Machine-learning estimates, not calculations

1. hexagonal Ti(0001) on top of cubic Cs(100): ML-r2SCAN+rVV10 work of separation 0.91 J/m²
2. cubic ScSb(100) on top of cubic LaPb₃(110): ML-r2SCAN+rVV10 work of separation 1 J/m²
3. cubic YAg(100) on top of hexagonal Ti(101̄0): ML-r2SCAN+rVV10 work of separation 2.82 J/m²
4. hexagonal Co(101̄0) on top of hexagonal YSi₂(112̄0): ML-r2SCAN+rVV10 work of separation 3.19 J/m²
5. W(110) [Im3̄m] on top of orthorhombic ZnAs(010): ML-r2SCAN+rVV10 (remark: this method failed a lab check: work of separation) work of separation 2.82 J/m²
6. R-3m HgIn(11-20) on I4/mcm Ta2Ni(110): ML-r2SCAN+rVV10 work of separation 2.92 J/m²
7. monoclinic NbTe₂(201̄) on top of hexagonal MoS₂(0001): ML-r2SCAN+rVV10 (remark: this method failed a lab check: work of separation) work of separation 0.29 J/m²
8. cubic ZnCr₂O₄(100) on top of tetragonal InGaAs₂(001) [zincblende (100)]: ML-r2SCAN+rVV10 work of separation 1.54 J/m²
9. P-3m1 Ag2F(10-10) on R-3m CuAlO2(01-12): ML-r2SCAN+rVV10 (remark: this method failed a lab check: work of separation) work of separation 1.32 J/m²
10. tetragonal HfO₂(100) on top of cubic Cs₂PbCl₆(110): ML-r2SCAN+rVV10 work of separation 0.46 J/m²
11. trigonal CaZn₂P₂(101̄1) on top of orthorhombic BaZnOS(010): ML-r2SCAN+rVV10 work of separation 0.49 J/m²
12. Pm-3m Ba3SnO(100) on Fd-3m Ca2Ta2O7(100): ML-r2SCAN+rVV10 (remark: this method failed a lab check: work of separation) work of separation 1.38 J/m²
13. cubic ZrW₂(100) on top of tetragonal Hf₃Ge(100): ML-r2SCAN+rVV10 work of separation 4.94 J/m²
14. Pm-3m YZn(111) on Fm-3m NdSb(100): ML-r2SCAN+rVV10 work of separation 1.63 J/m²
15. hexagonal Pt₂B(0001) on top of hexagonal CdSe(0001)B: ML-r2SCAN+rVV10 (remark: this method failed a lab check: work of separation) work of separation 1.36 J/m²
16. orthorhombic Cu₂MgSiSe₄(010) on top of triclinic Bi₄O₇(010): ML-r2SCAN+rVV10 work of separation 0.34 J/m²
17. cubic TaIr₃(100) on top of tetragonal In(001): ML-r2SCAN+rVV10 work of separation 3.02 J/m²
18. monoclinic InGa₃N₄(010) [wurtzite (11-20)] on top of orthorhombic CaTiO₃(010): ML-r2SCAN+rVV10 work of separation 2.35 J/m²
19. hexagonal Zr(0001) on top of cubic TiRu(111): ML-r2SCAN+rVV10 work of separation 4.68 J/m²
20. cubic Pt(110) on top of orthorhombic CdP₂(100): ML-r2SCAN+rVV10 (remark: this method failed a lab check: work of separation) work of separation 2.76 J/m²
21. hexagonal NiAs(101̄1) on top of trigonal Zr₅Te₆(101̄1): ML-r2SCAN+rVV10 work of separation 1.32 J/m²
22. hexagonal SrAg₅(112̄1) on top of orthorhombic SnWO₄(010): ML-r2SCAN+rVV10 (remark: this method failed a lab check: work of separation) work of separation 1.27 J/m²
23. tetragonal Hf₃Te₂(001) on top of W(110) [Im3̄m]: ML-r2SCAN+rVV10 work of separation 1.45 J/m²
24. cubic LaPd₃(100) on top of tetragonal CaWO₄(001): ML-r2SCAN+rVV10 (remark: this method failed a lab check: work of separation) work of separation 0.84 J/m²